Approximate values from a learned model:

(201)-oriented La5PdTl2 surface in No. 55 | ML-DFT-r2SCAN | WF 3.1 eV
cubic BaSe(100)/t-ZrO2(100) heterointerface | ML-r2SCAN+rVV10 with HSE06 band edges | hole barrier from BaSe into ZrO2 2.2 eV
1L GaSe supported on As(0001) | ML-r2SCAN+rVV10 | unrelaxed work of adhesion 0.2 J/m^2
amorphous HfBC (atomic ratio Hf:B:C = 64:30:6, ρ = 2.492 g/cm³) | ML-r2SCAN+rVV10 (remark: a learned potential made the glass) | elastic modulus (E) 165 GPa
crystalline Rh3Al gate on Al2O3, with 2 interfacial O atoms per nm² | ML-DFT-r2SCAN (remark: a learned potential made the glass; this method failed a lab check) | effective gate work function φm,eff 5.1 eV
RbNiF3 in No. 166 | ML-r2SCAN+U and HSE06 | total (electronic + ionic) dielectric constant 5.6
GaGeLa in No. 164 | ML-HSE06+D3 | formation energy -0.8 eV per atom
(110)-oriented Ca4LaSbSe4 surface in No. 87 | ML-DFT-r2SCAN | surface energy per unit area 0.5 J/m^2